Compound	Symmetry	System	Method	Remark	Result
CePd4Zr (0 0 1) surface	Cmmm, No. 65	-	ML-r2SCAN	-	surface energy per unit area 1.40 J/m²
K2CoF4	P2_1/c, No. 14	-	ML-HSE06	-	electronic dielectric constant 2.01
CsBi2O5 (11-23) surface	R3, No. 146	-	ML-r2SCAN	-	surface energy per unit area 0.38 J/m²
Sc(SO3)I	Pnma, No. 62	-	ML-r2SCAN+rVV10	-	shear modulus μ 22.0 GPa
amorphous SiO2/HfO2 with a mixed-oxide dipole layer (50% Ca, 50% Ge)	-	-	ML-r2SCAN	a learned potential made the glass; this method failed a lab check; the HfO2 is largely crystalline	ΔVT -0.467 V
YZr3(CN2)3N3	P2_1, No. 4	-	ML-r2SCAN+rVV10	-	ΔHf -1.13 eV atom⁻¹
Cu3VTe4	P-43m, No. 215	Ge at the vanadium position (Ge_V), Δμ at the growth limit of lowest defect ΔHf	ML-r2SCAN+rVV10 with HSE06 band edges	further charges may be stable	E_form (EF at midgap) 0.70 eV
Fm-3m Co2MnSi(211) on Pnma PtSi(101)	-	-	ML-r2SCAN+rVV10	this method failed a lab check	interfacial work of separation 3.82 J/m²
CuTiSiS4 (0 0 1) surface	I-4, No. 82	-	an ML model of the study of adsorption in HSE06 (starting from r2SCAN's structures)	-	H adsorption energy (HSE06) 0.32 eV
MnSr2F6 (1 0 0) surface	P2_1/c, No. 14	from the bulk band edges	ML-HSE06	-	ionization potential 6.03 eV
amorphous Al0.51Zr0.31Hf0.18O1.291N0.303	-	-	ML-r2SCAN+rVV10	a learned potential made the glass	Young's modulus E 154 GPa
ordered MgTe0.5Se0.5	Cm, No. 8	Sb at the Te position (Sb_Te), Δμ at the growth limit of lowest defect ΔHf	ML-r2SCAN+rVV10 with HSE06 band edges	further charges may be stable	E_form (EF at midgap) 1.02 eV